Estimated by a model fitted to DFT

Calculations on orthorhombic PdF<sub>4</sub> (100) on orthorhombic Si<sub>2</sub>N<sub>2</sub>O (100) with estimated r²SCAN+rVV10 yield a work of separation of 3.4 J/m².
Calculations on cubic YbIn (110) on rhombohedral B<sub>13</sub>C<sub>2</sub> (01-15) with estimated r²SCAN+rVV10 yield a work of separation of 2.7 J/m².
Calculations on cubic ZnS (110) on orthorhombic CaNb<sub>2</sub>O<sub>6</sub> (100) with estimated r²SCAN+rVV10 yield a work of separation of 0.5 J/m².
With estimated r²SCAN+rVV10, we obtain for hexagonal Ta<sub>3</sub>AlC<sub>2</sub> (0001) on orthorhombic ZrSi<sub>2</sub> (010) a work of separation of 5.4 J/m².
With estimated r²SCAN+rVV10, we obtain for cubic V<sub>3</sub>Sn (100) on cubic BAs (111)B (remark: this method failed a lab check: work of separation) a work of separation of 3.1 J/m².
With estimated r²SCAN+rVV10, we obtain for cubic Cu (100) on TaN (11-20) [P-6m2] a work of separation of 3.1 J/m².
Calculations on Fd-3m LaNi2(110) on Pm-3n V3Sn(100) with estimated r²SCAN+rVV10 yield a work of separation of 3.3 J/m².
Calculations on tetragonal Ti<sub>4</sub>O<sub>5</sub> (101) on orthorhombic Hf<sub>3</sub>AlN (001) with estimated r²SCAN+rVV10 yield a work of separation of 3.1 J/m².